Calculated results with some random noise added

Compound & Case & Method & Result \\
\hline
monoclinic HfO2 & complex of substitutional N on the O site and In substituting for Hf at nearest-neighbour separation & approximate HSE06 & binding energy with pair and constituents neutral 1.68 eV \\
sapphire (Al2O3) & C_Al-Y_Al complex & approximate HSE06 & defect-pair binding energy for C_Al(+1) + Y_Al(0) → C_Al–Y_Al(+1) 0.45 eV \\